1. La15Zr9Si2Ir2 (#160): ML-DFT (r2SCAN) bulk elastic modulus 47 GPa
2. V3MnSr2 (#123): ML-DFT (r2SCAN) bulk elastic modulus 37 GPa
3. Y7BeHf8N16 (#2): ML-DFT (r2SCAN) bulk elastic modulus 223 GPa
4. Ca6Mg12Zn5BiPt9 (#38): ML-DFT (r2SCAN) bulk elastic modulus 70 GPa
5. Ca2Te5 (Cmcm): ML-r2SCAN+D4 bulk elastic modulus 38 GPa
6. FeMg3Pt2Ni2 (#156): ML-DFT (r2SCAN) bulk elastic modulus 126 GPa
7. BaLaGd2Mg2TaO10 (#2): ML-r2SCAN+U bulk elastic modulus 148 GPa
8. C9H20Br5N (I-4): ML-r2SCAN+rVV10 bulk elastic modulus 12 GPa
9. CaNi6Pd (P4/mmm): ML-DFT (r2SCAN) bulk elastic modulus 142 GPa
10. GeNi3O9 (#9): ML-r2SCAN+U bulk elastic modulus 113 GPa
11. SrSi (#71): ML-DFT (r2SCAN) bulk elastic modulus 44 GPa
12. moëloite (Pb6Sb6S17): ML-DFT (r2SCAN) bulk elastic modulus 25 GPa
13. Pd5AuAl3 (#193): ML-DFT (r2SCAN) bulk elastic modulus 166 GPa
14. Zn4ZrGa4O14·5H2O (P1): ML-r2SCAN+rVV10 bulk elastic modulus 66 GPa
15. Cs3(In2H7)(InH4)2 (#1): ML-DFT (r2SCAN) bulk elastic modulus 9 GPa
16. P17Te2 (#215): ML-r2SCAN+rVV10 bulk elastic modulus 36 GPa